Ti4V5GaAu5C5 [P-3m1] by ML-r²SCAN -> spin polarization of the current -2 %
Nb6Al3V2NiPt4 [#123] by ML-r²SCAN -> spin polarization of the current -4 %
AgMnSe2 [#156] by ML-r²SCAN -> spin polarization of the current 100 %
MnAlGeO6 [P-31c] by ML-r2SCAN+U -> spin polarization of the current 98 %
Ba2ScNi9 [#162] by ML-r²SCAN -> spin polarization of the current 20 %
Ba3Ga3Ni12Sn2Ir2 [#14] by ML-r²SCAN -> spin polarization of the current 25 %
TaCo6Ga [#225] by ML-r²SCAN -> spin polarization of the current -1 %
Yb3Cu4 [#148] by ML-r²SCAN -> spin polarization of the current 23 %
Ce3Ti8Mn3InSb8 [#164] by ML-r²SCAN -> spin polarization of the current -15 %
CuMn3(CS3)4 [#155] by ML-r2SCAN+U -> spin polarization of the current 100 %
Mn5Ca6 [#71] by ML-r²SCAN -> spin polarization of the current 12 %
NiVTe [P-3m1] by ML-r2SCAN+rVV10 -> spin polarization of the current 12 %